Properties predicted by machine learning for materials that may not exist.

[ML-r²SCAN] LaZrO2N [R3] (remark: without LO-TO splitting): top zone-centre optical mode = 750 cm^-1
[ML-r2SCAN+rVV10] Ca3GeBi6Sb4S19 [P-3m1] (remark: without LO-TO splitting): top zone-centre optical mode = 326 cm^-1
[ML-r²SCAN] Sr2Mg3AgIO9 [P212121] (remark: without LO-TO splitting): top zone-centre optical mode = 723 cm^-1
[ML-r2SCAN+rVV10] BaZrV2O8 [P-3m1] (remark: without LO-TO splitting): top zone-centre optical mode = 984 cm^-1
[ML-r²SCAN] BaMg2Sn2O7 [I4/mmm] (remark: without LO-TO splitting): top zone-centre optical mode = 727 cm^-1
[ML-r2SCAN+U] Rb4Na2Li3V3O12 [C2/c] (remark: without LO-TO splitting): top zone-centre optical mode = 916 cm^-1
[ML-r²SCAN] Na2IrF6 [P42/mnm] (remark: without LO-TO splitting): top zone-centre optical mode = 622 cm^-1
[ML-HSEsol] AgMg2AlSe4 [I-4m2] (remark: without LO-TO splitting): top zone-centre optical mode = 386 cm^-1
[ML-HSE] Rb2Li4Te2WO12 [P-1] (remark: without LO-TO splitting): top zone-centre optical mode = 853 cm^-1
[ML-HSE] Li3ScTi2Ta2O12 [Pn-3] (remark: without LO-TO splitting): top zone-centre optical mode = 878 cm^-1
[ML-r²SCAN] Li4Ta3Ni2C3 [P4/mmm] (remark: without LO-TO splitting): top zone-centre optical mode = 908 cm^-1
[ML-r2SCAN+rVV10] AgAlSiTe4 [I-4] (remark: without LO-TO splitting): top zone-centre optical mode = 373 cm^-1
[ML-r²SCAN] BRhF6 [R-3] (remark: without LO-TO splitting): top zone-centre optical mode = 967 cm^-1
[ML-r²SCAN] GdPtSn3 [I4mm] (remark: without LO-TO splitting): top zone-centre optical mode = 196 cm^-1
[ML-r2SCAN+U] TlHgCl3 [P63/mmc] (remark: without LO-TO splitting): top zone-centre optical mode = 279 cm^-1
[ML-r²SCAN] Sr3W2O9 [R-3c] (remark: without LO-TO splitting): top zone-centre optical mode = 885 cm^-1
[ML-r2SCANh] BaHg3Pb4O12 [P21] (remark: without LO-TO splitting): top zone-centre optical mode = 605 cm^-1
[ML-r²SCAN] Zr2Mg2Sn [P42/mnm] (remark: without LO-TO splitting): top zone-centre optical mode = 293 cm^-1
[ML-r²SCAN] AgBe2InS4 [I-42m] (remark: without LO-TO splitting): top zone-centre optical mode = 532 cm^-1
[ML-HSEsol] Rb4KSn8PoBr19 [P1] (remark: without LO-TO splitting): top zone-centre optical mode = 199 cm^-1
[ML-r²SCAN] Sr8PtN4 [R-3m] (remark: without LO-TO splitting): top zone-centre optical mode = 412 cm^-1
[ML-r2SCANh] Na2Ti3O7-type Li2Ti3O7 (remark: without LO-TO splitting): top zone-centre optical mode = 908 cm^-1
[ML-r²SCAN] Ag3Na3P2S8 [P1] (remark: without LO-TO splitting): top zone-centre optical mode = 557 cm^-1
[ML-r2SCAN+rVV10] Cs15Ca7I2Cl33 [Pnma] (remark: without LO-TO splitting): top zone-centre optical mode = 307 cm^-1
[ML-r2SCAN+rVV10] RbLi3PtSe4 [P21] (remark: without LO-TO splitting): top zone-centre optical mode = 380 cm^-1
[ML-r2SCAN+rVV10] Ba5As3F [I4/mcm] (remark: without LO-TO splitting): top zone-centre optical mode = 251 cm^-1
[ML-r²SCAN] Ti3Ru3OsSb2 [R3m] (remark: without LO-TO splitting): top zone-centre optical mode = 268 cm^-1
[ML-r2SCAN+rVV10] SrLaCsSeS2 [Cmcm] (remark: without LO-TO splitting): top zone-centre optical mode = 255 cm^-1
[ML-HSE06+D3] HfGe [F-43m] (remark: without LO-TO splitting): top zone-centre optical mode = 200 cm^-1
[ML-r2SCAN+rVV10] BaCu2Se2 [P-3m1] (remark: without LO-TO splitting): top zone-centre optical mode = 175 cm^-1
[ML-r2SCAN+U+rVV10] CdMn3O7·3H2O [R-3] (remark: without LO-TO splitting): top zone-centre optical mode = 3489 cm^-1
[ML-r²SCAN] LuTaO4 [P2/c] (remark: without LO-TO splitting): top zone-centre optical mode = 824 cm^-1